# Predictions of a model fitted to DFT (not simulated directly)

EuNi2Ge (Pnma, #62) | ML-r2SCAN+U | bandwidth of the spin-wave dispersion 7 meV
SrCaLaZn4 (P-1, #2) | ML-r²SCAN | second-order elastic constant C11 57 GPa